Estimates for ideal, clean interfaces

estimated r2SCAN+rVV10 gives AlB2(10-12) on top of Ti(10-10) a work of separation of 5.47 J/m².